Estimates, from a fitted model

# ML-estimated bandgap [eV]; ML-estimated high-frequency dielectric constant; ML-estimated formation enthalpy [eV/atom]; ML-estimated Young's modulus [GPa]; ML-estimated Debye temperature Θ_D [K]
InGa$_7$Sb$_8$: 0.60, 14.9, -0.20, 76, 260
TbN$_{0.95}$Ge$_{0.05}$: 1.43, 10.4, -1.8, 270, 450
Rb$_2$Cd(GeSe$_3$)$_2$: 2.17, 5.1, -0.79, 27, 160
ZnAgAsO$_4$: 3.03, 3.11, -1.4, 47, 250
La$_{0.6}$Pr$_{0.4}$Cl$_3$: 6.58, 3.48, -2.8, 41, 230
Y0.1La0.9CrS3: 1.04, 9.8, -1.7, 110, 360
Br2FeKO3Zn2: 3.05, 3.22, -1.6, 38, 220
In$_{0.4}$B$_{0.6}$GaS$_3$: 3.07, 5.5, -0.79, 59, 300
Gd$_{0.98}$Eu$_{0.01}$Tb$_{0.0085}$La$_{0.0015}$AlO$_3$: 7.09, 4.01, -3.7, 300, 600
BaSiAg$_2$S$_4$ (I222): 2.38, 5.5, -1.1, 47, 220
Ga$_{0.6}$Al$_{0.4}$H$_{2.9}$: 5.16, 3.50, 0.09, 30, 350
Y$_2$CaSe$_4$ (Fddd): 2.46, 5.9, -2.2, 64, 250
CrSbSe$_{2.85}$S$_{0.15}$: 0.71, 13.4, -0.50, 55, 220
KTeAsPbO$_8$: 2.72, 3.34, -1.3, 63, 270
Rb$_4$Bi$_2$HgCl$_{12}$: 2.91, 3.37, -1.5, 21, 150
Hf$_{0.18}$Ti$_{0.82}$S$_2$: 0.78, 13.2, -1.5, 68, 310
Zn$_{0.24}$Ca$_{0.76}$CrO$_4$: 2.42, 3.78, -2.2, 75, 400
Li$_2$Nb$_4$S$_4$O$_{19}$: 3.49, 3.85, -2.1, 71, 390
Li$_2$Be(GeS$_3$)$_2$: 3.41, 4.76, -0.9, 55, 340
CdBi$_4$Te$_7$: 0.26, 27.3, -0.23, 46, 150
Br$_6$Sn$_4$S: 2.63, 6.5, -0.78, 24, 140
As$_4$(SeS)$_3$: 2.07, 7.8, -0.17, 30, 190
Cu$_{0.97}$Sr$_{0.03}$H$_4$I$_2$O$_8$: 2.89, 3.34, -0.71, 45, 280
Ta$_{11}$(NiO$_6$)$_5$: 3.50, 5.2, -2.7, 230, 460
Ca2YNbSe6: 1.10, 8.1, -1.7, 69, 250
KTa3O8: 4.08, 4.00, -3.0, 150, 350
CsBr0.75Cl0.25: 7.16, 2.74, -2.2, 22, 150
AsScSe$_3$: 1.11, 9.8, -1.0, 50, 220
SmZnSeO (P4/nmm): 2.67, 6.6, -2.3, 100, 270
Ag$_3$SeCl: 0.97, 6.4, -0.30, 31, 150
SrGa4Se7: 2.75, 6.2, -1.0, 55, 230
Rb$_2$Hg$_3$S$_4$: 2.64, 5.1, -0.69, 32, 140